A fitted model's guesses for materials that may not exist (not calculations).

At the ML-r2SCAN+rVV10 level, amorphous germanium-arsenic-tellurium (49 at.% Ge, 7 at.% As and 44 at.% Te) (remark: a learned potential made the glass) shows a material density of 5.46 g/cc.